Predictions of a model fitted to DFT for known or invented materials (not calculations).

Crystal  Symmetry  Theory  Result
Ho-Zn compound Ho<sub>2</sub>Zn<sub>17</sub>  R-3m, #166  ML-DFT (r2SCAN)  elastic tensor component C<sub>12</sub> 59 GPa
Ca<sub>2</sub>GaMoO<sub>6</sub> (calcium gallium molybdenum oxide)  I4/mmm, #139  ML-r²SCAN+U  estimated volume deformation potential of the band gap a<sub>V</sub> 1.0 eV